# Learned estimates of DFT results for possibly hypothetical materials

## BaRa3Ge4As8O32 [P1]
ML-r2SCAN results
estimated Eg^SOC: 3.64 eV

## monoclinic K3GaO3 [C2/m, no. 12]
ML-r2SCAN results
band gap pressure coefficient: 90 meV/GPa

## MgInGaF6 [P312]
ML-r2SCAN results
hole effective mass in the ab plane: 1.82 mₑ

## trigonal FeNb3Se8 [P-3m1, no. 164]
ML-r²SCAN+rVV10 results
absorption cross section per unit volume of a small sphere in water from 700 to 1350 nm: 6.37 μm²/μm³

## monoclinic Ca2Sc3Sn4 [P21/c, no. 14]
ML-r2SCAN results
compressional wave velocity: 4.73 km s⁻¹

## PtNiGa [P42/mmc]
ML-r2SCAN results
absorption cross section per unit volume of a small sphere in water from 400 to 700 nm: 17.0 μm²/μm³

## orthorhombic La2RuIrGe [Imm2, no. 44]
ML-r2SCAN results
dip reflectance: 48.1 %

## orthorhombic Zr7Al6Ga4Cu5Pt8 [Pmmm, no. 47]
ML-r2SCAN results
αs (opaque sample): 45.2 %

## monoclinic Rb3Na3Np3CuF24 [C2, no. 5]
ML-r2SCAN results
saturation magnetization: 0.075 T

## monoclinic C2H8Cl6CrNZr [P21/c, no. 14]
ML-r²SCAN+rVV10 shifted to the HSE06 gap results
estimated optical absorption onset relative to Eg: 0.068 eV

## orthorhombic BaYCu10 [Pmmm, no. 47]
ML-r2SCAN results
Im ε_inter at ħω = 1 eV: 32.6

## monoclinic Y4IrAs2S [P2/m, no. 10]
ML-r²SCAN+rVV10 results
shear-wave speed cs: 2.68 km s⁻¹

## triclinic H3Sr2PaO6 [P1, no. 1]
ML-r²SCAN with spin–orbit coupling results
band gap Eg including spin-orbit coupling (r2SCAN): 3.15 eV

## triclinic (Ba8H6O4)(Ba4H4N2) [P-1, no. 2]
ML-r²SCAN+rVV10 shifted to the HSE06 gap results
index of refraction at 589 nm: 2.19

## monoclinic Bi2CuSnO6 [P21/c, no. 14]
ML-r²SCAN+U results
estimated direct band gap: 1.77 eV

## cubic Ta2CuPt [Fm-3m, no. 225]
ML-r2SCAN results
wavelength of the reflectance dip: 448 nm